{"compound": "Au2O10Se3", "space_group": "No. 36", "system": "calcium incorporated on the gold sublattice", "method": "ML-r2SCAN+rVV10 with HSE06 band edges", "remark": "further charges may be stable", "ε(0/-1) − E_v [eV]": 1.25}
{"compound": "LaSbSr", "space_group": "No. 129", "method": "ML-r2SCAN+rVV10", "enthalpy of formation [eV per atom]": -1.06}